At the ML-r2SCAN with HSE06 band edges level, a carbon-for-nitrogen substitution in Ca3VN3 (space group Cmcm, #63) (in the growth limit that most favours this defect) (remark: further charges may be stable) shows a ΔH_f (E_F = E_VBM + E_g/2) of 1.16 eV. At the ML-r2SCAN with HSE06 band edges level, a fluorine-for-oxygen substitution in Ba3ZnNb2O9 (space group P-3m1, #164) (in the growth limit that most favours this defect) (remark: further charges may be stable) shows a ΔH_f (E_F = E_VBM + E_g/2) of -0.68 eV. According to ML-r2SCAN with HSE06 band edges, interstitial oxygen in SrCa3Lu8O16 (space group Pm, #6) (in the growth limit that most favours this defect) (remark: further charges may be stable) has a ΔH_f (E_F = E_VBM + E_g/2) of 0.62 eV. According to an ML model of the study of a defect (r2SCAN+rVV10, against HSE06's band edges), the chlorine interstitial in NaCdP (space group P4/nmm, #129) (remark: further charges may be stable) has a ΔE_f of the defect at midgap under optimal growth conditions for its formation of 2.50 eV. At the ML-r2SCAN+rVV10 with HSE06 band edges level, a silicon-for-germanium substitution in GeTe (space group Fm-3m, #225) (in the growth limit that most favours this defect) (remark: further charges may be stable) shows a ΔH_f (E_F = E_VBM + E_g/2) of 0.47 eV. At the ML-r2SCAN with HSE06 band edges level, the hydrogen interstitial in Li4WO5 (space group P-1, #2) (in the growth limit that most favours this defect) (remark: further charges may be stable) shows a ΔH_f (E_F = E_VBM + E_g/2) of 0.22 eV. According to ML-r2SCAN with HSE06 band edges, the oxygen vacancy in BVO4 (space group I-4, #82) (in the growth limit that most favours this defect) (remark: further charges may be stable) has a ΔH_f (E_F = E_VBM + E_g/2) of 2.29 eV. According to ML-r2SCAN with HSE06 band edges, an aluminum-for-zirconium substitution in HfZr3O8 (space group P1, #1) (in the growth limit that most favours this defect) (remark: further charges may be stable) has a ΔH_f (E_F = E_VBM + E_g/2) of 1.03 eV. At the ML-r2SCAN+rVV10 with HSE06 band edges level, a molybdenum-for-zirconium substitution in KAgZrS3 (space group Cmcm, #63) (in the growth limit that most favours this defect) (remark: further charges may be stable) shows a ΔH_f (E_F = E_VBM + E_g/2) of 1.14 eV. At the ML-r2SCAN with HSE06 band edges level, a fluorine-for-oxygen substitution in Y4Fe2O9 (space group P2_1/c, #14) (in the growth limit that most favours this defect) (remark: further charges may be stable) shows a ΔH_f (E_F = E_VBM + E_g/2) of -0.18 eV. According to an ML model of the study of a defect (r2SCAN, against HSE06's band edges, with one trapped carrier's self-interaction removed), a titanium-for-tantalum substitution in ScTaO4 (space group P2/c, #13) (remark: further charges may be stable) has a ΔE_f of the defect at midgap under optimal growth conditions for its formation of -0.04 eV. At the ML model of the study of a defect (r2SCAN+rVV10, against HSE06's band edges) level, V on Hf's site in Hf2SnO5 (space group P21/c) (remark: further charges may be stable) shows a ΔE_f of the defect at midgap under optimal growth conditions for its formation of 1.00 eV.